Formula	Method	Remark	Result
non-crystalline Ga0.59Te0.41	ML-DFT-HSE06	a learned potential made the glass	predicted E_gap (excl. tail states) 1.73 eV
amorphous Si60La33Ta7 oxide	ML-DFT-HSE06	a learned potential made the glass	predicted E_gap (incl. tail states) 5.65 eV
non-crystalline Ga0.15Ge0.22As0.07Te0.33S0.23	ML-DFT-HSE06	a learned potential made the glass	predicted E_gap (excl. tail states) 1.67 eV
amorphous La49Se35Ta16 oxide	ML-DFT-HSE06	a learned potential made the glass	predicted E_gap (incl. tail states) 4.69 eV
non-crystalline Ga0.07Ge0.17Se0.76	ML-DFT-HSE06	a learned potential made the glass	predicted E_gap (excl. tail states) 2.21 eV
amorphous As49Y41La10 oxynitride with 19% N	ML-DFT-r2SCAN	a learned potential made the glass	predicted E_gap (incl. tail states) 3.08 eV
non-crystalline Si0.09As0.04Te0.24Se0.63	ML-DFT-HSE06	a learned potential made the glass	predicted E_gap (excl. tail states) 1.83 eV
non-crystalline SrSiYOxNy (Sr:Si:Y = 37:35:28, O:N = 60:40)	ML-DFT-HSE06	a learned potential made the glass	predicted E_gap (incl. tail states) 3.38 eV
non-crystalline Si0.66Al0.25Y0.09O1.83	ML-DFT-r2SCAN	a learned potential made the glass	predicted E_gap (incl. tail states) 4.73 eV
non-crystalline SiAlYOxNy (Si:Al:Y = 59:27:14, O:N = 76:24)	ML-DFT-HSE06	a learned potential made the glass	predicted E_gap (incl. tail states) 4.67 eV
amorphous As79La21 oxynitride with 18% N	ML-DFT-r2SCAN	a learned potential made the glass	predicted E_gap (incl. tail states) 2.81 eV
amorphous Sb17Al15Te59S9	ML-DFT-HSE06	a learned potential made the glass	predicted E_gap (excl. tail states) 1.47 eV
amorphous Se74Ta19Y7 oxynitride with 18% N	ML-DFT-HSE06	a learned potential made the glass	predicted E_gap (incl. tail states) 3.45 eV
amorphous Si94Sc3Y3 oxide	ML-DFT-HSE06	a learned potential made the glass	predicted E_gap (incl. tail states) 6.26 eV
amorphous Si31Ga6Te63	ML-DFT-HSE06	a learned potential made the glass	predicted E_gap (excl. tail states) 1.78 eV
non-crystalline As0.53Te0.47	ML-r2SCAN+D3	a learned potential made the glass	predicted E_gap (excl. tail states) 1.02 eV